Crystal, Functional, Remark, Result
"β-AlIn0.25Ga0.75O3/β-Ga2O3, pseudomorphic on β-Al0.5Ga1.5O3(010)", an ML model of a dielectric-dependent hybrid+SOC, this method failed a lab check, conduction band lineup (β-Ga2O3 measured from β-AlIn0.25Ga0.75O3) -0.62 eV
"CaSn0.5Ge0.5O3/lanthanum aluminate, pseudomorphic on NaNbO3(001)", an ML model of a dielectric-dependent hybrid+SOC, this method failed a lab check, conduction band lineup (LaAlO3 measured from CaSn0.5Ge0.5O3) 1.28 eV
"β-Al0.75Ga1.25O3/β-In0.25Ga1.75O3, pseudomorphic on β-Al0.75Ga1.25O3(010)", an ML model of a dielectric-dependent hybrid+SOC, this method failed a lab check, conduction band lineup (β-In0.25Ga1.75O3 measured from β-Al0.75Ga1.25O3) -1.09 eV
"Sr0.5Pb0.5Zr0.5Sn0.5O3/lead titanate, pseudomorphic on SrTiO3(001)", an ML model of a dielectric-dependent hybrid+SOC, this method failed a lab check, conduction band lineup (PbTiO3 measured from Sr0.5Pb0.5Zr0.5Sn0.5O3) -1.43 eV
SrSnO3/BaHf0.25Ti0.75O3 on SrTiO3(001), an ML model of a dielectric-dependent hybrid+SOC, this method failed a lab check, conduction band lineup (BaHf0.25Ti0.75O3 measured from SrSnO3) -0.47 eV
β-In0.5Ga1.5O3/β-Al0.5Ga1.5O3 on β-Ga2O3(010), an ML model of a dielectric-dependent hybrid+SOC, this method failed a lab check, conduction band lineup (β-Al0.5Ga1.5O3 measured from β-In0.5Ga1.5O3) 0.97 eV
PbZr0.25Hf0.75O3/KNbO3 on Ba0.5Pb0.5TiO3(001), an ML model of a dielectric-dependent hybrid+SOC, this method failed a lab check, conduction band lineup (KNbO3 measured from PbZr0.25Hf0.75O3) -1.00 eV
"PbZr0.25Ti0.75O3/barium titanate, pseudomorphic on LSAT(001)", an ML model of a dielectric-dependent hybrid+SOC, this method failed a lab check, conduction band lineup (BaTiO3 measured from PbZr0.25Ti0.75O3) 0.02 eV
"β-Al1.5Ga0.5O3/β-AlIn0.5Ga0.5O3, pseudomorphic on β-Al0.5In0.25Ga1.25O3(010)", an ML model of a dielectric-dependent hybrid+SOC, this method failed a lab check, conduction band lineup (β-AlIn0.5Ga0.5O3 measured from β-Al1.5Ga0.5O3) -1.39 eV
"calcium zirconate/Ba0.5Ca0.5HfO3, pseudomorphic on PbSnO3(001)", an ML model of a dielectric-dependent hybrid+SOC, this method failed a lab check, conduction band lineup (Ba0.5Ca0.5HfO3 measured from CaZrO3) -0.13 eV
β-Al0.75Ga1.25O3/β-Al1.25In0.25Ga0.5O3 on β-Al0.25Ga1.75O3(−201), an ML model of a dielectric-dependent hybrid+SOC, this method failed a lab check, conduction band lineup (β-Al1.25In0.25Ga0.5O3 measured from β-Al0.75Ga1.25O3) 0.19 eV
β-In0.5Ga1.5O3/β-Al0.5In0.5GaO3 on β-Ga2O3(010), an ML model of a dielectric-dependent hybrid+SOC, this method failed a lab check, conduction band lineup (β-Al0.5In0.5GaO3 measured from β-In0.5Ga1.5O3) 0.39 eV
"NaTa0.75Nb0.25O3/strontium stannate, pseudomorphic on NaTa0.75Nb0.25O3(001)", an ML model of a dielectric-dependent hybrid+SOC, this method failed a lab check, conduction band lineup (SrSnO3 measured from NaTa0.75Nb0.25O3) 0.27 eV
SrHfO3/Sr0.5Pb0.5HfO3 on Ba0.5Pb0.5HfO3(001), an ML model of a dielectric-dependent hybrid+SOC, this method failed a lab check, conduction band lineup (Sr0.5Pb0.5HfO3 measured from SrHfO3) -0.83 eV
LaGa0.75Sc0.25O3/Sr0.5Ca0.5Sn0.25Ti0.75O3 on LaGaO3(001), an ML model of a dielectric-dependent hybrid+SOC, this method failed a lab check, conduction band lineup (Sr0.5Ca0.5Sn0.25Ti0.75O3 measured from LaGa0.75Sc0.25O3) -2.60 eV
"calcium stannate/KTa0.25Nb0.75O3, pseudomorphic on AgNbO3(001)", an ML model of a dielectric-dependent hybrid+SOC, this method failed a lab check, conduction band lineup (KTa0.25Nb0.75O3 measured from CaSnO3) -1.34 eV